Estimates for ideal, clean interfaces

Formula & Method & Remark & Work of separation [J/m²] \\
\hline
orthorhombic Co$_2$Si (001) on top of L12 ScRh$_3$ (111) & ML-predicted r2SCAN+rVV10 & - & 4.26 \\
monoclinic TaSb$_2$ (001) on top of zinc-blende ZnTe (110) & ML-predicted r2SCAN+rVV10 & this method failed a lab check: work of separation & 1.22 \\
cubic HfW$_2$ (100) on top of tetragonal BiOCl (001) & ML-predicted r2SCAN+rVV10 & this method failed a lab check: work of separation & 1.06 \\
Pnma Sr3GeO(100) on F-43m BeS(110) & ML-predicted r2SCAN+rVV10 & - & 0.67 \\
orthorhombic RuB$_2$ (110) on top of cubic HfC (100) & ML-predicted r2SCAN+rVV10 & - & 3.17 \\
tetragonal TaAs (101) on top of rhombohedral NaRhO$_2$ (0001) & ML-predicted r2SCAN+rVV10 & this method failed a lab check: work of separation & 1.07 \\
hexagonal Ti (0001) on top of fcc Cu (100) & ML-predicted r2SCAN+rVV10 & - & 4.27 \\
trigonal TiS$_2$ (0001) on top of rhombohedral KLuS$_2$ (10$\bar{1}$1) & ML-predicted r2SCAN+rVV10 & - & 0.29 \\
cubic CoSi$_2$ (110) on top of cubic AuZn (111) & ML-predicted r2SCAN+rVV10 & - & 2.26 \\
P63/mmc Be(10-11) on Pm-3m PaIr3(100) & ML-predicted r2SCAN+rVV10 & - & 5.06 \\
bcc Mo (100) on top of cubic ThN (100) & ML-predicted r2SCAN+rVV10 & - & 3.07 \\
P4/mmm MnIr(112) on Cmcm ZrGe2(001) & ML-predicted r2SCAN+rVV10 & - & 3.37 \\
defect chalcopyrite ZnIn$_2$Se$_4$ (100) on top of tetragonal AgLaOS (001) & ML-predicted r2SCAN+rVV10 & - & 0.64 \\
bcc Cr (110) on top of rhombohedral RbHoSe$_2$ (0001) & ML-predicted r2SCAN+rVV10 & this method failed a lab check: work of separation & 0.33 \\
fcc Th (100) on top of cubic Mo$_3$Ga (110) & ML-predicted r2SCAN+rVV10 & - & 3.82 \\
tetragonal Sr$_2$Nb$_5$O$_9$ (001) on top of orthorhombic AuSn$_4$ (010) & ML-predicted r2SCAN+rVV10 & - & 0.95 \\
Cmcm NiB(110) on Fm-3m Co2FeAl(100) & ML-predicted r2SCAN+rVV10 & - & 4.2 \\
hexagonal NbN (10$\bar{1}$0) on top of Pu2C3-type Y$_2$C$_3$ (100) & ML-predicted r2SCAN+rVV10 & - & 2.08 \\
bcc Mo (110) on top of orthorhombic CoGe$_2$ (110) & ML-predicted r2SCAN+rVV10 & - & 4.23 \\
hexagonal ZrNi$_3$ (0001) on top of hexagonal LiO (10$\bar{1}$0) & ML-predicted r2SCAN+rVV10 & this method failed a lab check: work of separation & 1.09 \\
CrB-type TaB (010) on top of cubic ZrB$_{12}$ (111) & ML-predicted r2SCAN+rVV10 & - & 6.13 \\
I-42d ZnSnAs2(110) on Fm-3m RbF(100) & ML-predicted r2SCAN+rVV10 & - & 0.21 \\
antifluorite Rh$_2$P (100) on top of tetragonal MgAs$_4$ (100) & ML-predicted r2SCAN+rVV10 & this method failed a lab check: work of separation & 2.98 \\
orthorhombic Nb$_2$C (011) on top of cubic CoAl (110) & ML-predicted r2SCAN+rVV10 & - & 2.93 \\